amorphous Ga31Si18As51
functional: ML-r²SCAN+rVV10
remark: a learned potential made the glass
density: 4.77 g/cm³

Lu on AlN(0001)
functional: ML-r²SCAN with HSE06 band edges
remark: this method failed a lab check
electron barrier: 2.50 eV

Ac2CaO4 (I4/mmm), (107) surface
functional: ML-r2SCAN meta-GGA
ionization energy: 4.36 eV

La2SnS5 (Pbam, #55)
functional: ML-r2SCAN meta-GGA
estimated band gap: 0.09 eV

Na2MgGe2S6 (C2/m, #12)
functional: ML-HSE06 hybrid DFT
formation energy: -0.89 eV/atom

Ca3P6O6N8 (P-3, #147), O vacancy defect (Vac(O))
functional: ML-DD-RSH-CAM
remark: further charges may be stable
transition level above valence band (+1/0): 2.00 eV

Na5Sc3F14 (P21/c, #14)
functional: ML-r2SCAN meta-GGA
estimated band gap: 7.30 eV

Mn5Bi5Pt4O24 (C2/m, #12)
functional: ML-r2SCAN meta-GGA
formation energy: -1.37 eV/atom

Ru2CuSn (100) surface (Pma2, #28)
functional: ML-BEEF-vdW, on RPBE's structures
adsorption energy of S by BEEF-vdW: -1.76 eV

SrTaF7 (P21/m, #11), W-on-Ta substitution (W(Ta))
functional: ML-DD-RSH-CAM
remark: further charges may be stable
transition level above valence band (0/-1): 8.03 eV

TiPd3 (P4/mmm, #123)
functional: ML-r2SCAN meta-GGA
shear modulus: 90 GPa

AgPtZrVO6 (I-42m, #121)
functional: ML-r2SCAN meta-GGA
electronic permittivity by r2SCAN: 7.28